a-Zn–Se–S (11 at.% Zn, 58 at.% Se and 31 at.% S) by ML-r2SCAN+rVV10 (remark: a learned potential made the glass) → mean bond length ⟨d⟩ 2.298 Å
a-La-B-O-N (cation ratio La:B = 64:36, N/(N+O) = 0.5) by ML-r2SCAN+rVV10 (remark: a learned potential made the glass) → mean bond length ⟨d⟩ 2.323 Å
a-Si<sub>0.54</sub>Ta<sub>0.46</sub>O<sub>x</sub> by ML-r2SCAN+rVV10 (remark: a learned potential made the glass) → mean bond length ⟨d⟩ 1.789 Å
Fe–Co–Y amorphous alloy (79 at.% Fe, 15 at.% Co and 6 at.% Y) by ML-DFT-r2SCAN (remark: a learned potential made the glass) → mean bond length ⟨d⟩ 2.641 Å
W–Al–Nb amorphous alloy (73 at.% W, 22 at.% Al and 5 at.% Nb) by ML-DFT-r2SCAN (remark: a learned potential made the glass) → mean bond length ⟨d⟩ 2.854 Å
amorphous Al86Lu7Mg7 oxide by ML-r2SCAN+rVV10 (remark: a learned potential made the glass) → mean bond length ⟨d⟩ 1.865 Å
a-Mg–Si–C (20 at.% Mg, 14 at.% Si and 66 at.% C, 2.482 g/cc) by ML-r2SCAN+rVV10 (remark: a learned potential made the glass) → mean bond length ⟨d⟩ 1.830 Å
a-Ti<sub>0.61</sub>Sr<sub>0.25</sub>Pb<sub>0.14</sub>O<sub>x</sub> by ML-r2SCAN+rVV10 (remark: a learned potential made the glass) → mean bond length ⟨d⟩ 2.218 Å
a-Ge–As–Se (49 at.% Ge, 17 at.% As and 34 at.% Se) by ML-r2SCAN+rVV10 (remark: a learned potential made the glass) → mean bond length ⟨d⟩ 2.474 Å
a-Al<sub>0.44</sub>La<sub>0.32</sub>Hf<sub>0.24</sub>O<sub>x</sub> by ML-r2SCAN+rVV10 (remark: a learned potential made the glass) → mean bond length ⟨d⟩ 2.160 Å
a-Ga–Ge–Se (23 at.% Ga, 31 at.% Ge and 46 at.% Se) by ML-r2SCAN+rVV10 (remark: a learned potential made the glass) → mean bond length ⟨d⟩ 2.481 Å
a-Zr–C–H (50 at.% Zr, 42 at.% C and 8 at.% H, 2.327 g/cc) by ML-r2SCAN+rVV10 (remark: a learned potential made the glass) → mean bond length ⟨d⟩ 2.236 Å
a-Bi–Ge–As (49 at.% Bi, 48 at.% Ge and 3 at.% As) by ML-r2SCAN+rVV10 (remark: a learned potential made the glass) → mean bond length ⟨d⟩ 2.777 Å
a-Ta<sub>0.7</sub>La<sub>0.19</sub>Pb<sub>0.11</sub>O<sub>x</sub> by ML-r2SCAN+rVV10 (remark: a learned potential made the glass) → mean bond length ⟨d⟩ 2.160 Å
amorphous Al87La8Ba5 oxide by ML-r2SCAN+rVV10 (remark: a learned potential made the glass) → mean bond length ⟨d⟩ 1.972 Å
a-Ta<sub>0.75</sub>Hf<sub>0.13</sub>Si<sub>0.12</sub>O<sub>x</sub> by ML-r2SCAN+rVV10 (remark: a learned potential made the glass) → mean bond length ⟨d⟩ 1.943 Å
Co–Fe–Zr–B amorphous alloy (49 at.% Co, 40 at.% Fe, 6 at.% Zr and 5 at.% B) by ML-DFT-r2SCAN (remark: a learned potential made the glass) → mean bond length ⟨d⟩ 2.565 Å
amorphous Zr81Te19 oxide by ML-r2SCAN+rVV10 (remark: a learned potential made the glass) → mean bond length ⟨d⟩ 2.111 Å
a-La-Si-Zr-O-N (cation ratio La:Si:Zr = 57:34:9, N/(N+O) = 0.2) by ML-r2SCAN+rVV10 (remark: a learned potential made the glass) → mean bond length ⟨d⟩ 2.291 Å
amorphous Si81Al19 oxynitride with 11% N by ML-r2SCAN+rVV10 (remark: a learned potential made the glass) → mean bond length ⟨d⟩ 1.661 Å
a-La<sub>0.58</sub>Ti<sub>0.31</sub>Al<sub>0.11</sub>O<sub>x</sub> by ML-r2SCAN+rVV10 (remark: a learned potential made the glass) → mean bond length ⟨d⟩ 2.298 Å
a-In–Si–Se (3 at.% In, 42 at.% Si and 55 at.% Se) by ML-r2SCAN+rVV10 (remark: a learned potential made the glass) → mean bond length ⟨d⟩ 2.340 Å
a-Si-B-O-N (cation ratio Si:B = 65:35, N/(N+O) = 0.72) by ML-r2SCAN+rVV10 (remark: a learned potential made the glass) → mean bond length ⟨d⟩ 1.637 Å
Cu–Sc amorphous alloy (54 at.% Cu and 46 at.% Sc) by ML-DFT-r2SCAN (remark: a learned potential made the glass) → mean bond length ⟨d⟩ 2.891 Å
amorphous lanthanum indium oxide (In/(La+In) = 0.27) by ML-r2SCAN+rVV10 (remark: a learned potential made the glass) → mean bond length ⟨d⟩ 2.385 Å
a-W<sub>0.59</sub>Ta<sub>0.31</sub>Ti<sub>0.1</sub>O<sub>x</sub> by ML-r2SCAN+rVV10 (remark: a learned potential made the glass) → mean bond length ⟨d⟩ 1.889 Å
amorphous tin germanium oxide (Ge/(Sn+Ge) = 0.27) by ML-r2SCAN+rVV10 (remark: a learned potential made the glass) → mean bond length ⟨d⟩ 2.009 Å
a-Hf<sub>0.43</sub>Y<sub>0.26</sub>La<sub>0.24</sub>Si<sub>0.07</sub>O<sub>x</sub> by ML-r2SCAN+rVV10 (remark: a learned potential made the glass) → mean bond length ⟨d⟩ 2.241 Å
amorphous Ta45Ti34La21 oxide by ML-r2SCAN+rVV10 (remark: a learned potential made the glass) → mean bond length ⟨d⟩ 2.108 Å
a-La–C–H (31 at.% La, 60 at.% C and 9 at.% H, 2.428 g/cc) by ML-r2SCAN+rVV10 (remark: a learned potential made the glass) → mean bond length ⟨d⟩ 2.262 Å
a-Si<sub>0.66</sub>B<sub>0.34</sub>:H (3 at.% H, 2.071 g/cc) by ML-r2SCAN+rVV10 (remark: a learned potential made the glass) → mean bond length ⟨d⟩ 2.150 Å
a-Hf-Mg-O-N (cation ratio Hf:Mg = 77:23, N/(N+O) = 0.41) by ML-r2SCAN+rVV10 (remark: a learned potential made the glass) → mean bond length ⟨d⟩ 2.112 Å